B₂O₃–Y₂O₃ glass (93 mol% B₂O₃, 7 mol% Y₂O₃); ML-r2SCAN+rVV10 (remark: a learned potential made the glass); formation energy -2.67 eV/atom
amorphous Ti60Ca40 oxide; ML-r2SCAN+rVV10 (remark: a learned potential made the glass); formation energy -3.38 eV/atom